{"formula": "film of Pnma LaGaO₃(100) on Fm-3m CdF₂(110)", "xc": "ML-r2SCAN+rVV10", "minimum distance across the interface d_min [angstrom]": 2.13}
{"formula": "film of Pm-3m ScAl₃(100) on Pm-3m LaPd₃(100)", "xc": "ML-r2SCAN+rVV10", "minimum distance across the interface d_min [angstrom]": 2.44}
{"formula": "film of Pm-3n Cr₃Si(100) on P-3m1 BaMg₂P₂(10-11)", "xc": "ML-r2SCAN+rVV10", "minimum distance across the interface d_min [angstrom]": 2.40}
{"formula": "film of Fm-3m CaF₂(110) on Fm-3m MgO(100)", "xc": "ML-r2SCAN+rVV10", "minimum distance across the interface d_min [angstrom]": 2.12}